Estimates, from a fitted model

For each compound: ML-estimated electrical resistivity [μΩ cm]; ML-estimated Debye temperature θ_D [K]; ML-estimated room-temperature thermal conductivity [W/(m K)]; ML-estimated volume per atom V₀ [Å³ per atom]; ML-estimated formation energy [eV/atom]
Nb3.339P1.431Te4 | 179 234 2.04 23.3 -0.70
Na2Ni0.5Mg0.5Pb | 128 184 2.00 26.4 -0.17
LiOs2O6 | 198 405 8.8 10.85 -1.27
Sr3FeO | 165 209 1.18 29.5 -1.07
SrRh3Ge7 | 162 331 5.7 17.61 -0.48
EuAgAu | 29.4 163 26.1 23.7 -0.54
CoPdS2 | 22.1 352 45.3 15.62 -0.48
VOSi | 112 655 9.0 11.31 -1.61